Rough figures, taken from calculations and perturbed at random.

Within the approximate DFT (r2SCAN) approximation, the 3D migration barrier for As migration by the interstitial mechanism in ZnTe (F-43m, zinc-blende, charge +1) takes the value about 1.04 eV.
If approximate hybrid DFT (HSE06) is used for Ti migration by the interstitial mechanism in HfO2 (Pca21, polar orthorhombic, charge +2, unpaired electrons: 2) (remark: r2SCAN's barrier changed by +0.40 eV from the smaller supercell to the larger, so it may not be converged in the cell's size; If the spin changes on the way, to 0 unpaired electrons, the barrier in r2SCAN could be as low as 2.57 eV), the resulting migration energy barrier along the [0 0 1] direction is about 2.9 eV.
Approximate DFT (r2SCAN) | Crᵢ diffusion in HZO (Pc, ordered ferroelectric, charge state +3, unpaired electrons: 3) | migration energy barrier along the [1 0 0] direction | about 3.3 eV
In the case of Re migration by the vacancy mechanism in Au (Fm-3m, fcc, on Au's site, paired with a vacancy of Au), the 3D migration barrier from approximate DFT (r2SCAN) is about 1.2 eV.
Result for V_N-mediated S_N diffusion in aluminum nitride (P6₃mc, wurtzite, charge state +2) (remark: The guest and the vacancy have formal charges of one sign, so they may repel, and be kept together only by the definition), approximate hybrid DFT (HSE06) level, migration barrier within the (0 0 1) plane: about 4.47 eV.
Next is Kᵢ diffusion in zinc telluride (F4̄3m, zinc-blende, charge state +1) (remark: The lowest form's or the saddle's largest moves, in the smaller cell and then in HSE06, add up to over 0.8 Å, so HSE06's value is less sure), where approximate DFT (r2SCAN) puts the 3D migration barrier at 0.9 eV.
For Bᵢ diffusion in gallium oxide (C2/m, β-phase, charge state +3), the migration energy barrier along the [0 1 0] direction at the approximate DFT (r2SCAN) level of theory is about 1.31 eV.
What does approximate DFT (r2SCAN) give for the migration energy barrier along the [0 1 0] direction of Zr migration by the interstitial mechanism in InGaZnO4 (P2/m, ordered crystalline, charge +4) (remark: In r2SCAN a form with the displaced host atom further from the guest, or the host further rearranged, lies up to 0.9 eV below the lowest compact form)? about 1.22 eV.
The predicted 3D migration barrier for Zn migration by the interstitial mechanism in MgO (Fm-3m, rock-salt, charge +2), using approximate hybrid DFT (HSE06), is about 0.69 eV.
With approximate hybrid DFT (HSE06), the migration energy barrier along the [0 0 1] direction for Tiᵢ diffusion in zirconium silicate (I4₁/amd, zircon-type, charge state +4) (remark: In r2SCAN a form with the displaced host atom further from the guest, or the host further rearranged, lies up to 0.6 eV below the lowest compact form) is 0.65 eV.
With exchange and correlation described by approximate DFT (r2SCAN), the migration energy barrier along the [0 0 1] direction for Beᵢ diffusion in titanium dioxide (P4₂/mnm, rutile, charge state +2) is 0.46 eV.
The approximate DFT (r2SCAN) data give the migration barrier within the (0 0 1) plane for Taᵢ diffusion in lanthanum oxide (P3̄m1, hexagonal, charge state +5) as 1.7 eV.
The 3D migration barrier for In migration by the interstitial mechanism in Cu2O (Pn-3m, cuprite, charge +1), according to approximate hybrid DFT (HSE06), is 0.1 eV.
The predicted migration barrier within the (0 0 1) plane for Inᵢ diffusion in lithium tantalate (R3c, rhombohedral, charge state +3), using approximate hybrid DFT (HSE06), is about 3.7 eV.
Within the approximate hybrid DFT (HSE06) approximation, the 3D migration barrier for Fᵢ diffusion in boron nitride (F4̄3m, zinc-blende, charge state -1) (remark: r2SCAN's barrier changed by -0.42 eV from the smaller supercell to the larger, so it may not be converged in the cell's size) takes the value 1.1 eV.
For a system consisting of Hfᵢ diffusion in yttrium fluoride (Pnma, orthorhombic, charge state +4) (remark: The lowest form's or the saddle's largest moves, in the smaller cell and then in HSE06, add up to over 0.8 Å, so HSE06's value is less sure), the approximate DFT (r2SCAN) migration energy barrier along the [0 1 0] direction is about 1.17 eV.
For Zrᵢ diffusion in silicon nitride (P6₃/m, β-phase, charge state +2, unpaired electrons: 2), we find the approximate DFT (r2SCAN) migration energy barrier along the [0 0 1] direction to be about 0.98 eV.
